Values estimated by a neural network for real and hypothetical materials

| crystal | theory | remark | Young's modulus [GPa] |
|---|---|---|---|
| amorphous S66La21P13 oxide | ML-r2SCAN+rVV10 | a learned potential made the glass | 46.5 |
| amorphous Hf61Si28Zr11 oxynitride with 28% N | ML-r2SCAN+rVV10 | a learned potential made the glass | 142 |
| Mg0.66Al0.34O1.17 glass | ML-r2SCAN+rVV10 | a learned potential made the glass | 129 |
| La0.48Nb0.28Hf0.24O1.9 glass | ML-r2SCAN+rVV10 | a learned potential made the glass | 90 |
| Hf0.75Nb0.15Ba0.1O1.975 glass | ML-r2SCAN+rVV10 | a learned potential made the glass | 119 |
| glassy Ca0.69Mo0.18Zr0.13 | ML-r2SCAN | a learned potential made the glass; the modulus is about 15% above a fully relaxed glass's | 22.2 |
| Zn0.81Al0.19O1.095 glass | ML-r2SCAN+rVV10 | a learned potential made the glass | 93 |
| B0.82Y0.08Al0.07Ta0.03O1.53 glass | ML-r2SCAN+rVV10 | a learned potential made the glass | 46.5 |